Estimated by a model fitted to DFT

With ML-predicted HSE, we obtain for the Li_Al-Ba_Al complex in Al1 N1 a complex binding energy (energy cost of separating the pair) for (Ba_Al-Li_Al)[2+] from Ba_Al[1+] + Li_Al[1+] of 1.73 eV.
With estimated HSE, we obtain for Fe on La's site next to N on O's site in hexagonal La2O3 (P-3m1) a complex binding energy (energy cost of separating the pair) for neutral pair from neutral constituents of 0.63 eV.
Calculations on the Zn_Si-Te_O complex in α-quartz SiO2 (P3221) with ML-estimated HSE yield a complex binding energy (energy cost of separating the pair) for (Te_O-Zn_Si)[3+] from Te_O[2+] + Zn_Si[1+] of 6.16 eV.
With ML-estimated HSE, we obtain for Be migration by the interstitial mechanism in SiGe (F-43m) (ordered zinc-blende, charge 0) a migration barrier of 0.67 eV.
With estimated HSE, we obtain for the Mo_Al-Ba_Al complex in alpha-Al2O3 a complex binding energy (energy cost of separating the pair) for (Ba_Al-Mo_Al)[2+] from Ba_Al[1−] + Mo_Al[3+] of 1.8 eV.
Calculations on the Lu_Hf-Al_Si complex in hafnon (HfSiO4) with ML-HSE (remark: shallow levels aren't counted) yield a (0/1−) charge transition level above the VBM of 0.57 eV.
With surrogate HSE, we obtain for the Cu_i-Se_O complex in monoclinic ZrO2 (P21/c) a complex binding energy (energy cost of separating the pair) for (Se_O-Cu_i)[2+] from Se_O[0] + Cu_i[2+] of 0.43 eV.
Calculations on the Mn_Zr-F_O complex in Hf1 O4 Zr1 (Pc) (alloy with ordered site occupancy) with ML-predicted HSE yield a complex binding energy (energy cost of separating the pair) for Fermi level at the conduction band minimum of 0.41 eV.
With estimated r²SCAN, we obtain for C migration by the vacancy mechanism in Ga2O3 (C2/m) (β-phase, on O's site, paired with a vacancy of O, charge -2) a migration barrier of 3.57 eV.
With ML-predicted HSE, we obtain for the Ge_Ga-Cd_In complex in CuAu-I ordered InGaAs2 (alloy with ordered site occupancy) a complex binding energy (energy cost of separating the pair) for (Cd_In-Ge_Ga)[0] from Cd_In[1−] + Ge_Ga[1+] of 0.27 eV.
With ML-estimated HSE, we obtain for Pd on Si's site next to Sb on Si's site in diamond cubic Si (Fd-3m) (remark: shallow levels aren't counted) a (1+/0) charge transition level below the CBM of 0.62 eV.
With estimated HSE, we obtain for In on Ga's site next to Lu on Ga's site in wurtzite GaN (P63mc) a complex binding energy (energy cost of separating the pair) for (In_Ga-Lu_Ga)[0] from In_Ga[0] + Lu_Ga[0] of -0.04 eV.